Estimated by a model fitted to DFT

| Crystal | Symmetry | System | Functional | Remark | Result |
|---|---|---|---|---|---|
| InGaZnO4 | P2/m | Mg on Ga's site next to N on O's site, an ordered alloy | ML-predicted DFT-HSE06 | shallow levels aren't counted | transition level above valence band (+3/-1) 1.57 eV |
| CaF2 | Fm-3m | Ga migration by the interstitial mechanism, fluorite-type, charge +1 | surrogate DFT-r2SCAN | - | migration barrier 1.15 eV |